Estimates, from a fitted model

compound | ML-estimated band gap energy [electronvolts]
SrZnSiS4 = 4.14
RbYS1.84O0.16 = 3.91
CsPb0.9Sn0.1I3 = 1.63
B6ClK3S10 = 3.39
K2S4SiZn = 3.97
Ga4S3Si = 2.17
Nb0.2P0.8Se2 = 1.63
Ba1.812H2.618Cl0.2Br0.8 = 3.11
Sr3Ta0.2Bi0.86N0.97O0.05 = 0.80
CsLiPr0.99Nd0.01BiO5 = 2.48
CsCu2S4Ta = 2.73
Pb0.5Ge0.5S = 1.32
Lu2Se3 = 2.41
In0.31Ga0.69Cu0.78S2 = 1.94
Co5KS8 (space group C2/m) = 0.67
Hf0.97Sn0.03S3 = 2.07
Ag7RbS5Sn = 1.38
Al0.75Ga0.25CuTe2 = 1.73
KGeBS4 = 3.30
Cu3VSe2S1.8O0.2 = 1.20
BaFO = 4.23
Ag2HgSe4Si = 1.55
CaHMnO4 = 1.83
Al0.9Ga0.1As0.533Sb0.467 (space group F-43m) = 1.57
Ga4Se12Sn3 = 1.86
Al2As3BO12 = 5.76
Lu2MnO6Sr = 2.00
As3LiO12PSm = 5.14
CuNa2NiO8P2 = 2.91
Br6Cu3O8P3Rb = 2.30
Na1.6Cs0.4S = 3.07
Ge3Bi2Te5.4S0.6 = 0.33